{"compound": "Sr4Ge3O10", "space_group": "I4/mmm, #139", "method": "ML-DFT-HSE06", "remark": "without LO-TO splitting", "highest-frequency Γ mode without LO–TO splitting [cm⁻¹]": 750}
{"compound": "sodium rhenium nitride (Na5ReN4)", "space_group": "Pmmn, #59", "method": "ML-DFT-r2SCAN", "remark": "without LO-TO splitting", "highest-frequency Γ mode without LO–TO splitting [cm⁻¹]": 937}
{"compound": "barium yttrium platinum oxide (BaYPtO4)", "space_group": "Pca2_1, #29", "method": "ML-DFT-HSE06", "remark": "without LO-TO splitting", "highest-frequency Γ mode without LO–TO splitting [cm⁻¹]": 691}
{"compound": "PrInPdO5", "space_group": "P21", "method": "ML-PBE0", "remark": "without LO-TO splitting", "highest-frequency Γ mode without LO–TO splitting [cm⁻¹]": 669}
{"compound": "lithium niobium sulfide (LiNbS2)", "space_group": "P6_3/mmc, #194", "method": "ML-DFT-r2SCAN", "remark": "without LO-TO splitting", "highest-frequency Γ mode without LO–TO splitting [cm⁻¹]": 453}
{"compound": "Sc2RuAg intermetallic", "space_group": "P4/mmm, #123", "method": "ML-DFT-r2SCAN", "remark": "without LO-TO splitting", "highest-frequency Γ mode without LO–TO splitting [cm⁻¹]": 259}
{"compound": "ordered FeS0.25Se0.75", "space_group": "Amm2, #38", "method": "ML-r2SCAN+rVV10", "remark": "without LO-TO splitting", "highest-frequency Γ mode without LO–TO splitting [cm⁻¹]": 337}
{"compound": "Ca2TmSe2O6F3", "space_group": "P222_1, #17", "method": "ML-DFT-r2SCAN", "remark": "without LO-TO splitting", "highest-frequency Γ mode without LO–TO splitting [cm⁻¹]": 831}
{"compound": "Ru3Sn3Fe2BeHf3", "space_group": "Cc, #9", "method": "ML-DFT-r2SCAN", "remark": "without LO-TO splitting", "highest-frequency Γ mode without LO–TO splitting [cm⁻¹]": 378}
{"compound": "CaMg2Cl6", "space_group": "P42/mnm", "method": "ML-DFT-r2SCAN", "remark": "without LO-TO splitting", "highest-frequency Γ mode without LO–TO splitting [cm⁻¹]": 341}
{"compound": "cesium zinc molybdenum fluoride (CsZnMoF6)", "space_group": "Imma, #74", "method": "ML-r2SCAN+U", "remark": "without LO-TO splitting", "highest-frequency Γ mode without LO–TO splitting [cm⁻¹]": 586}
{"compound": "Mo5Fe3Mg3La2O19", "space_group": "P-1, #2", "method": "ML-r2SCAN+U", "remark": "without LO-TO splitting", "highest-frequency Γ mode without LO–TO splitting [cm⁻¹]": 725}